# Neural-network predictions for materials that may not exist (not calculations)

When glassy Se-Sb-As-Ge (31 at.% Sb, 16 at.% As and 10 at.% Ge, balance Se) is calculated with ML-r2SCAN+rVV10 (remark: a learned potential made the glass), the energy of formation ΔE_f is -0.08 eV/atom.
When melt-quenched amorphous Ni-B-Cr (8 at.% B and 4 at.% Cr, balance Ni) is calculated with ML-r2SCAN (remark: a learned potential made the glass), the energy of formation ΔE_f is 0.09 eV/atom.
When glassy W-Si-Hf-O (cation ratio W:Si:Hf = 82:11:7) is calculated with ML-r2SCAN+rVV10 (remark: a learned potential made the glass), the energy of formation ΔE_f is -2.37 eV/atom.
When glassy B-Fe-W-Mn (31 at.% Fe, 12 at.% W and 10 at.% Mn, balance B) is calculated with ML-r2SCAN (remark: a learned potential made the glass), the energy of formation ΔE_f is -0.01 eV/atom.
When a-Si-Ti-O (cation ratio Si:Ti = 87:13) is calculated with ML-r2SCAN+rVV10 (remark: a learned potential made the glass), the energy of formation ΔE_f is -3.01 eV/atom.
When glassy Se-Te-Ag (31 at.% Te and 6 at.% Ag, balance Se) is calculated with ML-r2SCAN+rVV10 (remark: a learned potential made the glass), the energy of formation ΔE_f is 0.10 eV/atom.
When glassy Si34.9La2.2O42.1N20.7 is calculated with ML-r2SCAN+rVV10 (remark: a learned potential made the glass), the energy of formation ΔE_f is -2.30 eV/atom.
We ran ML-r2SCAN+rVV10 on amorphous Fe81Ta15Sc4 oxide (remark: a learned potential made the glass) and found that its energy of formation ΔE_f is -2.34 eV/atom.
When glassy Nb-Si-Al-O (cation ratio Nb:Si:Al = 63:32:5) is calculated with ML-r2SCAN+rVV10 (remark: a learned potential made the glass), the energy of formation ΔE_f is -2.88 eV/atom.
When amorphous Sb41S42Se17 is calculated with ML-r2SCAN+rVV10 (remark: a learned potential made the glass), the energy of formation ΔE_f is -0.20 eV/atom.
We ran ML-r2SCAN+rVV10 on glassy (Si0.62Ge0.2Zr0.18)O2 (remark: a learned potential made the glass) and found that its energy of formation ΔE_f is -2.82 eV/atom.
We ran ML-r2SCAN+rVV10 on amorphous Ge61Si27Y12 oxide (remark: a learned potential made the glass) and found that its energy of formation ΔE_f is -2.28 eV/atom.